Estimates from a network trained on simulations for possibly hypothetical materials:

1. MgNb9Cu3Si5W3 (No. 107): ML-r2SCAN meta-GGA σ_abs/V for a small spherical nanoparticle in water at λ = 400–700 nm 11 μm²/μm³
2. Y4ZnAl3 (No. 44): ML-r2SCAN meta-GGA predicted band gap in the presence of spin-orbit coupling 0.0 eV